Estimates, from a fitted model

ML-estimated energy gap [eV]:
Hg$_{7.5}$P$_4$I$_{0.9}$Cl$_{5.1}$, 2.07
In$_{1.9}$Fe$_{0.1}$O$_3$, 3.13
Ni$_3$AsO$_4$Br, 3.13
TlAlS$_3$, 2.34
CaVNO$_2$, 1.92
Cd$_{0.9991}$V$_{0.0009}$Se, 1.76
P$_{1.88}$As$_{0.12}$S$_2$O$_3$, 3.97
Cd0.01In0.99Se0.01As0.99, 0.49
Na$_3$Co$_{0.95}$Mg$_{0.05}$O$_3$, 1.06
KInO2, 3.81
Li$_9$Er$_6$NiBr$_{29}$, 3.56
Ca$_3$Zn$_2$(BrO$_2$)$_2$, 4.33
Ga$_6$AsP$_5$, 2.13
Nb$_2$AgAsS$_{10}$, 1.66
BaNd2O6Pb, 2.77
YbPI$_5$O$_{16}$, 3.38
YbBiW2O9, 3.65
Cd4Bi2Br3, 1.50
Sr$_2$YLi$_5$S$_6$, 3.65
PtSnSe$_4$, 1.00
RbMnSb$_{0.94}$P$_{0.06}$, 0.80
Na$_{10}$Ge$_4$Hg$_4$Se$_{17}$, 2.06
Tl2Ge(SbS3)2, 1.82
FePrSSeO, 1.11